# Estimates from a network trained on simulations for known or invented materials (not first-principles results)

We ran ML-DFT (r2SCAN) on BeRu on top of amorphous HfO2 (remark: a learned potential made the glass) and found that its unrelaxed interfacial separation energy per unit area is 3.0 J/m^2.